Estimated by a model fitted to DFT

{"compound": "YF₃", "space_group": "Pnma", "system": "vacancy-assisted diffusion of substitutional Se on F sites, orthorhombic, doubly negative", "method": "surrogate hybrid DFT (HSE06)", "migration barrier [eV]": 2.28}
{"compound": "HfSiO₄", "space_group": "I4₁/amd", "system": "pair made of Be at the Hf position and W at the Hf position", "method": "ML-estimated hybrid DFT (HSE06)", "binding energy (positive if they attract) (Be_Hf(-2) + W_Hf(+1) → Be_Hf–W_Hf(-1)) [eV]": 0.87}
{"compound": "HfZrO4", "space_group": "Pc", "system": "Al on Zr's site next to Sr on Hf's site, an ordered alloy", "method": "ML-hybrid DFT (HSE06)", "remark": "shallow levels aren't counted", "transition level above valence band (-1/-3) [eV]": 1.82}
{"compound": "Si", "system": "As interstitial migration, triply positive", "method": "ML-predicted DFT (r2SCAN)", "migration barrier [eV]": 1.39}
{"compound": "wurtzite GaN", "space_group": "P63mc", "system": "P on Ga's site next to P on N's site", "method": "estimated hybrid DFT (HSE06)", "binding energy (positive if they attract) (between neutral defects) [eV]": 1.04}
{"compound": "bixbyite Y₂O₃", "system": "pair made of Be at the Y position and Be at the Y position", "method": "estimated hybrid DFT (HSE06)", "binding energy (positive if they attract) (Be_Y(0) + Be_Y(+1) → Be_Y–Be_Y(+1)) [eV]": 1.56}
{"compound": "HfO2", "space_group": "Pca21", "system": "Sc on Hf's site next to Si on O's site", "method": "surrogate hybrid DFT (HSE06)", "remark": "shallow levels aren't counted", "transition level above valence band (+5/+3) [eV]": 2.54}
{"compound": "GeO₂", "space_group": "P4₂/mnm", "system": "W interstitial migration, rutile, net charge +4", "method": "ML-estimated DFT (r2SCAN)", "migration barrier [eV]": 1.99}
{"compound": "SiO₂", "space_group": "P3₂21", "system": "H interstitial migration, α-quartz, singly negative", "method": "ML-estimated DFT (r2SCAN)", "migration barrier [eV]": 0.83}
{"compound": "rutile TiO₂", "space_group": "P4₂/mnm", "system": "pair made of Al at the Ti position and Mn at the Ti position", "method": "ML-hybrid DFT (HSE06)", "remark": "shallow levels aren't counted", "transition level above valence band (-1/-2) [eV]": 1.85}
{"compound": "MgO", "space_group": "Fm-3m", "system": "Ba migration by the interstitial mechanism, rock-salt, charge +2", "method": "ML-DFT (r2SCAN)", "migration barrier [eV]": 2.46}
{"compound": "c-In₂O₃", "system": "pair made of La at the In position and Mo at the In position", "method": "surrogate hybrid DFT (HSE06)", "remark": "shallow levels aren't counted", "transition level above valence band (+2/+1) [eV]": 2.33}
{"compound": "C-type Sc₂O₃", "system": "pair made of Cl at the O position and P at the O position", "method": "surrogate hybrid DFT (HSE06)", "remark": "shallow levels aren't counted", "transition level below conduction band (+8/+6) [eV]": 4.94}
{"compound": "AlN", "system": "As interstitial migration, singly positive", "method": "surrogate DFT (r2SCAN)", "migration barrier [eV]": 1.1}
{"compound": "ZnO", "system": "pair made of P at the Zn position and Si at the Zn position", "method": "ML-hybrid DFT (HSE06)", "remark": "shallow levels aren't counted", "transition level above valence band (+5/+3) [eV]": 1.1}
{"compound": "CdTe", "system": "pair made of Sc at the Cd position and a Te monovacancy", "method": "surrogate hybrid DFT (HSE06)", "remark": "shallow levels aren't counted", "transition level above valence band (+3/+1) [eV]": 0.72}